Compound & Space group & Functional & Remark & Highest zone-center phonon [cm⁻¹] \\
\hline
Cs2KCrF6 & Fm-3m & ML-r2SCAN+U & without LO-TO splitting & 544 \\